Estimates from a network trained on simulations.

According to ML-HSEsol, NaTi(HI2)I4 in C2/c has an E_f of -0.77 eV atom⁻¹.

At the ML-r2SCAN level, Tb6Mn22Zr in R3m shows an E_f of -0.04 eV atom⁻¹.

At the ML-r2SCAN level, MgV6Te12 in P21/m shows an E_f of -0.55 eV atom⁻¹.

At the ML-r2SCAN level, Tl2Mn3S6 in C2/m shows an E_f of -0.75 eV atom⁻¹.

According to ML-r²SCAN+rVV10, MnAs2Se4 in P1 has an E_f of -0.32 eV atom⁻¹.

According to ML-r²SCAN+rVV10, Au2HfSe3 in Pm has an E_f of -0.71 eV atom⁻¹.

At the ML-r2SCAN level, Ca3Au4Ge2 in C2/m shows an E_f of -0.73 eV atom⁻¹.

At the ML-r2SCAN level, Ca2YAg2Ge2S in R-3m shows an E_f of -0.98 eV atom⁻¹.

According to ML-r²SCANh, BaMn2O4(O2)2 in Fddd has an E_f of -1.59 eV atom⁻¹.

At the ML-r2SCAN level, Zr6RuAl5 in P2/m shows an E_f of -0.47 eV atom⁻¹.

According to ML-r2SCAN, TaNbNi in Fmmm has an E_f of -0.18 eV atom⁻¹.

At the ML-r2SCAN level, ThP7 (thorium heptaphosphide) in P2_12_12_1 shows an E_f of -0.48 eV atom⁻¹.